{"formula": "Ac3Ge6N11", "sg": "C2/c", "xc": "ML-DFT-r2SCAN", "bulk modulus B0 [GPa]": 132}
{"formula": "Sr2Ni(BO3)2", "sg": "C2/m", "xc": "ML-r2SCAN+U", "bulk modulus B0 [GPa]": 112}